Surrogate-model predictions

- bixbyite scandium oxide, migration of the Cu$_{\mathrm{Sc}}$–V$_{\mathrm{Sc}}$ pair, -4 charge state: estimated DFT (r2SCAN) migration barrier 2.18 eV
- zircon-type ZrSiO$_4$, migration of the Se$_{\mathrm{O}}$–V$_{\mathrm{O}}$ pair, neutral: ML-predicted DFT (r2SCAN) migration barrier 4.13 eV
- rhombohedral lanthanum aluminate, Sn diffusing interstitially, neutral: ML-estimated DFT (r2SCAN) migration barrier 1.06 eV
- bixbyite indium oxide, Ru diffusing interstitially, neutral: ML-estimated DFT (r2SCAN) migration barrier 1.64 eV
- cuprite cuprous oxide, N diffusing interstitially, +3 charge state: ML-predicted DFT (r2SCAN) migration barrier 0.76 eV
- silicon, migration of the Li$_{\mathrm{Si}}$–V$_{\mathrm{Si}}$ pair, +1 charge state: ML-predicted hybrid DFT (HSE06) migration barrier 1.48 eV
- tetragonal strontium titanate, As diffusing interstitially, +3 charge state: estimated DFT (r2SCAN) migration barrier 1.08 eV
- orthorhombic yttrium fluoride, N diffusing interstitially, +3 charge state: estimated DFT (r2SCAN) migration barrier 1.02 eV
- β-gallium oxide, migration of the Nb$_{\mathrm{Ga}}$–V$_{\mathrm{Ga}}$ pair, -1 charge state: surrogate DFT (r2SCAN) migration barrier 2.63 eV
- zinc-blende boron arsenide, migration of the Hf$_{\mathrm{B}}$–V$_{\mathrm{B}}$ pair, -2 charge state: ML-estimated DFT (r2SCAN) migration barrier 3.72 eV
- TiSi2 (Fddd), O migration by the interstitial mechanism, C54: surrogate DFT (r2SCAN) migration barrier 1.05 eV
- gallium phosphide, Ge diffusing interstitially, -2 charge state: ML-predicted hybrid DFT (HSE06) migration barrier 1.21 eV
- ordered ferroelectric Hf$_{0.5}$Zr$_{0.5}$O$_2$, Mn diffusing interstitially, +2 charge state: ML-DFT (r2SCAN) migration barrier 2.43 eV
- rutile germanium dioxide, migration of the Nb$_{\mathrm{Ge}}$–V$_{\mathrm{Ge}}$ pair, -3 charge state: surrogate hybrid DFT (HSE06) migration barrier 3.32 eV
- ordered zinc-blende Si$_{0.5}$Ge$_{0.5}$, Re diffusing interstitially, neutral: ML-DFT (r2SCAN) migration barrier 1.33 eV
- zinc oxide, Fe diffusing interstitially, +2 charge state: ML-predicted hybrid DFT (HSE06) migration barrier 0.8 eV